# Properties predicted by machine learning for materials that may not exist

At the ML-r²SCAN level, Y₅IrSb₃ [P6₃/mcm] shows an E_f of -1.1 eV/atom. At the ML-r²SCAN+rVV10 with HSE06 band edges level, hexagonal BeO(10-10)/ferroelectric orthorhombic HfO₂(100) shows a valence-band edge of the film above that of the substrate of 0.0 eV. According to ML-r²SCAN+rVV10 with HSE06 band edges, V(110) on a β-NaFeO2-structured LiGaO₂(100) substrate has a Schottky barrier to the conduction band of 0.8 eV. At the ML-r²SCAN level, CaTi₄(VO₄)₆ [R-3] shows an optical dielectric constant of 4.7. According to ML-HSE06, melt-quenched amorphous Sr-Si-Y-Ti-O (cation ratio Sr:Si:Y:Ti = 36:33:20:11) (remark: a learned potential made the glass) has a predicted E_gap (incl. tail states) of 4.9 eV. At the ML-r²SCAN+rVV10 level, B3 AlSb(110) on hexagonal BN(0001) (remark: this method failed a lab check) shows a work of separation W_sep of 0.2 J/m². According to ML-r²SCAN+rVV10, melt-quenched amorphous S-Sb-Se-As (29 at.% Sb, 11 at.% Se and 6 at.% As, balance S) (remark: a learned potential made the glass) has a density of 4.0 g/cm3. According to ML-r²SCAN+rVV10, K₈SnTe₆Pb [I-42m] has a predicted bandgap of 1.4 eV. At the ML-r²SCAN level, In₂SnPd₉Au [P4/mmm] shows a shear modulus of 48 GPa. According to ML-r²SCAN, the (201) face of Y₃Si₂Ag₂SnPd [P4/mbm] has a r²SCAN adsorption energy of O of -2.1 eV. According to ML-r²SCAN, a neutral vacant silver site in ZrAgGa [P-62m] (at the Ag-rich extreme) has a defect formation energy of 1.4 eV. At the ML-r²SCAN+rVV10 level, IrTe₂/1L ZrNCl shows an unrelaxed work of separation W_sep of 0.2 J/m². At the ML-HSE06 level, an iodine substitutional on sulfur in AgZnGaS₃ [Cc] (remark: further charges may be stable) shows an E(-/0) - E_VBM of 2.3 eV. At the ML-r²SCAN+U level, the (011) face of Sr₄Ac₃Nd₂Fe₇O₂₂ [P2₁2₁2₁] (remark: 4f levels left out) shows an IP of 4.6 eV. At the ML-r²SCAN+rVV10 level, hexagonal NbN(10-10) on C49 ZrSi₂(010) (remark: this method failed a lab check) shows a work of separation W_sep of 2.8 J/m². According to ML-r²SCAN+rVV10, a bilayer of SnSe (remark: this method failed a lab check) has an ideal work of separation of 0.49 J/m².